- TiMnCoPt in Pmmm, neutral Pt vacancy, Pt-rich: ML-DFT-r2SCAN defect formation energy 3.17 eV
- interface of In0.375Ga0.625As0.25Sb0.75 with Ga0.6875Al0.3125Sb, (001) orientation, at the in-plane lattice constant of GaSb: ML-HSE06+SOC (remark: this method failed a lab check) electron barrier from the first layer into the second 0.63 eV
- amorphous As0.22Sb0.06Te0.1S0.62: ML-r2SCAN+D3 (remark: a learned potential made the glass) formation energy -0.02 eV/atom
- tetragonal Be4ThN4 in I4/mcm: ML-DFT-HSE06 electronic permittivity 5.82
- amorphous Ga0.4P0.09Se0.51: ML-r2SCAN+rVV10 (remark: a learned potential made the glass) Young's modulus 43.0 GPa
- amorphous N37Al30Li23Hf10 oxide: ML-r2SCAN with HSE06's shift (remark: a learned potential made the glass; this method failed a lab check) predicted Tauc gap 4.62 eV
- triclinic Mg2ZnNi2HgSe6 in P-1, (110)-oriented surface: ML-RPBE adsorption energy of H by RPBE 0.35 eV
- amorphous BAlOxNy (B:Al = 56:44, O:N = 76:24): ML-DFT-r2SCAN (remark: a learned potential made the glass) static dielectric constant 6.33
- Fd-3m C(100) on I41/a HfGeO4(112), fit 2: ML-r2SCAN+rVV10 with HSE06 band edges valence offset (film less substrate) 2.64 eV
- Ni(001) on Al-ended Nb2AlC(0001) (211 MAX structure): ML-r2SCAN+rVV10 (remark: this method failed a lab check) work of separation 4.70 J/m²
- rhombohedral Eu2Mn3Al in R-3m, (21-31)-oriented surface: ML-DFT-r2SCAN surface energy 1.07 J/m²
- tetragonal Sr5Ga2 in I4/mmm: ML-DFT-r2SCAN resistivity at 300 K 92 μΩ cm
- triclinic SrSc2(SeO3)4 in P-1, S-on-O substitution (S_O), defect formation energy minimized over growth conditions: ML-r2SCAN with HSE06 band edges (remark: further charges may be stable) formation energy with Fermi level in mid gap 4.00 eV
- In0.1875Ga0.8125As/In0.125Al0.875As0.375P0.625 on ZnSe(001): ML-HSE06+SOC (remark: this method failed a lab check) electron barrier from the first layer into the second 0.14 eV
- Ge4SbSe5 in Immm: ML-DFT-HSE06 predicted band gap 0.00 eV
- Ba6La4Sc6Te13S2 in R-3m: ML-r2SCAN+rVV10 bulk modulus 50.0 GPa
- rhombohedral BaTiO3(11-20)/tetragonal CuGaSe2(101): ML-r2SCAN+rVV10 with HSE06 band edges valence offset (film less substrate) -2.80 eV
- monoclinic BaAl2Ga2O7 in C2/c, Ti-on-Ga substitution (Ti_Ga): ML-r2SCAN with HSE06 band edges (remark: further charges may be stable) transition level above valence band (+1/0) 4.46 eV
- monolayer Bi2Se3 contacted by CuZn(110): ML-r2SCAN+rVV10 with HSE06 band edges (remark: this method failed a lab check) electron barrier -0.81 eV
- monoclinic LaRhO3 in Pm: ML-r2SCAN+rVV10 mean lattice thermal conductivity with one isotope of each element at 300 K by the Boltzmann equation in r2SCAN 6.7 W/(m K)
- tetragonal Tm5Re4Ge10 in P4/mbm: ML-DFT-r2SCAN energy of formation -0.56 eV per atom
- monoclinic Ca2Ag8PdPt in Cm: ML-DFT-r2SCAN predicted band gap 0.00 eV
- KLiPd2I8O24 in P-1, (011) surface: ML-DFT-r2SCAN surface energy 0.32 J/m²
- hexagonal V5Al3 in P6_3/mcm, (10-10)-oriented surface: ML-r2SCAN+rVV10 surface energy 2.46 J/m²